Compound & Theory & Remark & Threshold shift [V] \\
\hline
amorphous SiO2/HfO2 with an oxide layer of 75% Pm and 25% Po & ML-DFT-r2SCAN & a learned potential made the glass; this method failed a lab check; the HfO2 is largely crystalline & -0.757 \\
a-SiO2/a-HfO2 interface with Tb–V oxide interlayer (cation ratio 75:25) & ML-DFT-r2SCAN & a learned potential made the glass; this method failed a lab check; the HfO2 is largely crystalline & -0.314 \\
a-SiO2/a-HfO2 interface with Y–Ta oxide interlayer (cation ratio 50:50) & ML-DFT-r2SCAN & a learned potential made the glass; this method failed a lab check; the HfO2 is largely crystalline & -0.194 \\
amorphous SiO2/HfO2 with an oxide layer of 75% Mg and 25% Ra & ML-DFT-r2SCAN & a learned potential made the glass; this method failed a lab check; the HfO2 is largely crystalline & -0.616 \\
a-SiO2/a-HfO2 interface with V–Gd oxide interlayer (cation ratio 50:50) & ML-DFT-r2SCAN & a learned potential made the glass; this method failed a lab check; the HfO2 is largely crystalline & -0.260 \\
a-SiO2/a-HfO2 interface with Ba–Sn oxide interlayer (cation ratio 75:25) & ML-DFT-r2SCAN & a learned potential made the glass; this method failed a lab check; the HfO2 is largely crystalline & -1.099 \\
amorphous SiO2/HfO2 with an oxide layer of 75% Mo and 25% Sn & ML-DFT-r2SCAN & a learned potential made the glass; this method failed a lab check; the HfO2 is largely crystalline & -0.230 \\
a-SiO2/a-HfO2 interface with Al–Gd oxide interlayer (cation ratio 75:25) & ML-DFT-r2SCAN & a learned potential made the glass; this method failed a lab check; the HfO2 is largely crystalline & -0.046 \\
a-SiO2/a-HfO2 interface with Li–Dy oxide interlayer (cation ratio 50:50) & ML-DFT-r2SCAN & a learned potential made the glass; this method failed a lab check; the HfO2 is largely crystalline & -0.673 \\
a-SiO2/a-HfO2 interface with Li–Ho oxide interlayer (cation ratio 50:50) & ML-DFT-r2SCAN & a learned potential made the glass; this method failed a lab check; the HfO2 is largely crystalline & -0.658 \\
amorphous SiO2/HfO2 with an oxide layer of Mo, at 3.6×10¹⁴ cations/cm² & ML-DFT-r2SCAN & a learned potential made the glass; this method failed a lab check; the HfO2 is largely crystalline & -0.245 \\
amorphous SiO2/HfO2 gate stack with 3.6×10¹⁴ cations/cm² in its 50% Ta–50% P oxide dipole layer & ML-DFT-r2SCAN & a learned potential made the glass; this method failed a lab check; the HfO2 is largely crystalline & -0.409 \\
a-SiO2/a-HfO2 interface with C–La oxide interlayer (cation ratio 75:25) & ML-DFT-r2SCAN & a learned potential made the glass; this method failed a lab check; the HfO2 is largely crystalline & -0.660 \\
a-SiO2/a-HfO2 interface with Pa–In oxide interlayer (cation ratio 75:25) & ML-DFT-r2SCAN & a learned potential made the glass; this method failed a lab check; the HfO2 is largely crystalline & -0.175 \\
amorphous SiO2/HfO2 with an oxide layer of Ag, at 10.9×10¹⁴ cations/cm² & ML-DFT-r2SCAN & a learned potential made the glass; this method failed a lab check; the HfO2 is largely crystalline & -0.945 \\
a-SiO2/a-HfO2 interface with U–Sr oxide interlayer (cation ratio 75:25) & ML-DFT-r2SCAN & a learned potential made the glass; this method failed a lab check; the HfO2 is largely crystalline & -0.350 \\
amorphous SiO2/HfO2 with an oxide layer of 50% Ac and 50% P & ML-DFT-r2SCAN & a learned potential made the glass; this method failed a lab check; the HfO2 is largely crystalline & -0.501 \\
a-SiO2/a-HfO2 interface with Ca–Ho oxide interlayer (cation ratio 75:25) & ML-DFT-r2SCAN & a learned potential made the glass; this method failed a lab check; the HfO2 is largely crystalline & -0.759 \\
a-SiO2/a-HfO2 interface with CsO_x interlayer (Cs dose 10.9×10¹⁴ cm⁻²) & ML-DFT-r2SCAN & a learned potential made the glass; this method failed a lab check; the HfO2 is largely crystalline & -2.185 \\
a-SiO2/a-HfO2 interface with Ac–Ge oxide interlayer (cation ratio 50:50) & ML-DFT-r2SCAN & a learned potential made the glass; this method failed a lab check; the HfO2 is largely crystalline & -0.412 \\
a-SiO2/a-HfO2 interface with Rb–Al oxide interlayer (cation ratio 75:25) & ML-DFT-r2SCAN & a learned potential made the glass; this method failed a lab check; the HfO2 is largely crystalline & -1.631 \\
a-SiO2/a-HfO2 interface with Sc–B oxide interlayer (cation ratio 75:25) & ML-DFT-r2SCAN & a learned potential made the glass; this method failed a lab check; the HfO2 is largely crystalline & -0.127 \\
a-SiO2/a-HfO2 interface with Pr–Be oxide interlayer (cation ratio 75:25) & ML-DFT-r2SCAN & a learned potential made the glass; this method failed a lab check; the HfO2 is largely crystalline & -0.487 \\
a-SiO2/a-HfO2 interface with Lu–V oxide interlayer (cation ratio 75:25) & ML-DFT-r2SCAN & a learned potential made the glass; this method failed a lab check; the HfO2 is largely crystalline & -0.171 \\
a-SiO2/a-HfO2 interface with B–Mo oxide interlayer (cation ratio 75:25) & ML-DFT-r2SCAN & a learned potential made the glass; this method failed a lab check; the HfO2 is largely crystalline & -0.197 \\
a-SiO2/a-HfO2 interface with Sr–Nb oxide interlayer (cation ratio 75:25) & ML-DFT-r2SCAN & a learned potential made the glass; this method failed a lab check; the HfO2 is largely crystalline & -0.963 \\
a-SiO2/a-HfO2 interface with Gd–Tb oxide interlayer (cation ratio 75:25) & ML-DFT-r2SCAN & a learned potential made the glass; this method failed a lab check; the HfO2 is largely crystalline & -0.440 \\
a-SiO2/a-HfO2 interface with Ra–In oxide interlayer (cation ratio 75:25) & ML-DFT-r2SCAN & a learned potential made the glass; this method failed a lab check; the HfO2 is largely crystalline & -1.015 \\
amorphous SiO2/HfO2 with an oxide layer of 75% Po and 25% Al & ML-DFT-r2SCAN & a learned potential made the glass; this method failed a lab check; the HfO2 is largely crystalline & -0.754 \\
a-SiO2/a-HfO2 interface with Nd–W oxide interlayer (cation ratio 75:25) & ML-DFT-r2SCAN & a learned potential made the glass; this method failed a lab check; the HfO2 is largely crystalline & -0.427 \\
a-SiO2/a-HfO2 interface with Ta–Sc oxide interlayer (cation ratio 75:25) & ML-DFT-r2SCAN & a learned potential made the glass; this method failed a lab check; the HfO2 is largely crystalline & -0.119 \\